Estimates, from a fitted model

# ML-estimated band gap [electron volts]; ML-estimated volume per atom [Å³]; ML-estimated shear modulus [gigapascals]
cubic Ga₂Ge₉O₁₂ (Pm3̄) | 2.98 15.21 29.6
potassium gallium sulfide K₃Ga₁₃S₂₁ | 3.44 23.0 18.5
barium calcium manganese oxide Ba₂Ca₆Mn₇O₁₈ | 1.98 12.43 74
copper silver indium sulfide Cu₀.₈₄Ag₀.₁₆In₅S₈ | 1.37 22.4 24.0
NaNdSb2O6 (P21/c) | 3.02 13.59 53
hexagonal lithium potassium copper telluride Li₀.₆K₀.₄CuTe (P6₃/mmc) | 1.72 23.2 21.2
Li₂SiCoO₄ | 4.15 10.26 49.9
lanthanum magnesium phosphide LaMg₃P₃ | 1.12 22.6 39.1
triclinic LuH₉N₃Cl₃ (P1̄) | 5.78 12.15 11.5
Zn₀.₉₅S₀.₉₅Al₀.₀₅P₀.₀₅ | 3.34 19.79 33.0
As0.59P0.41 | 0.18 21.2 23.1
VTiSe₂O₈ | 2.34 12.89 39.2
Cs₃Zn₁₂B₇Cl₆O₂₁ | 5.40 17.32 18.9
bismuth lanthanum cobalt oxide Bi₀.₆La₀.₄CoO₃ | 1.06 11.81 68
cubic Pb₀.₉₉₆S₀.₉₇₆I₀.₀₂₅₂Br₀.₀₀₂₈ (Fm3̄m) | 0.50 26.4 28.1
lanthanum gallium nitride La₀.₃₆Ga₀.₆₄N | 2.81 13.82 76